crystalline Re<sub>3</sub>Ni on amorphous HfO<sub>2</sub>
functional: ML-r2SCAN
remark: a learned potential made the glass
unrelaxed work of separation: 2.13 J/m²

Ru on amorphous HfSiO<sub>4</sub>
functional: ML-r2SCAN
remark: a learned potential made the glass
unrelaxed work of separation: 1.10 J/m²

crystalline NbCd on amorphous HfO<sub>2</sub>
functional: ML-r2SCAN
remark: a learned potential made the glass
unrelaxed work of separation: 1.93 J/m²

Au<sub>3</sub>Ti on amorphous Al<sub>2</sub>O<sub>3</sub>
functional: ML-r2SCAN
remark: a learned potential made the glass
unrelaxed work of separation: 1.43 J/m²

crystalline AlV on amorphous Al<sub>2</sub>O<sub>3</sub>
functional: ML-r2SCAN
remark: a learned potential made the glass
unrelaxed work of separation: 1.97 J/m²

largely disordered Mg<sub>3</sub>Pt on amorphous Al<sub>2</sub>O<sub>3</sub>
functional: ML-r2SCAN
remark: a learned potential made the glass
unrelaxed work of separation: 2.38 J/m²

crystalline W<sub>3</sub>MoC<sub>4</sub> on amorphous HfO<sub>2</sub>
functional: ML-r2SCAN
remark: a learned potential made the glass
unrelaxed work of separation: 1.62 J/m²

Y<sub>3</sub>Au on amorphous HfO<sub>2</sub>, with 7 O/nm² at the interface
functional: ML-r2SCAN
remark: a learned potential made the glass
unrelaxed work of separation: 3.73 J/m²

AuOs on amorphous ZrO<sub>2</sub>
functional: ML-r2SCAN
remark: a learned potential made the glass
unrelaxed work of separation: 0.65 J/m²

AuSr on amorphous HfO2 with 4.5 O/nm² between them
functional: ML-r2SCAN
remark: a learned potential made the glass
unrelaxed work of separation: 2.87 J/m²

OsRe on amorphous Al<sub>2</sub>O<sub>3</sub>
functional: ML-r2SCAN
remark: a learned potential made the glass
unrelaxed work of separation: 1.93 J/m²

Zr<sub>3</sub>Mg on amorphous HfO<sub>2</sub>
functional: ML-r2SCAN
remark: a learned potential made the glass
unrelaxed work of separation: 2.73 J/m²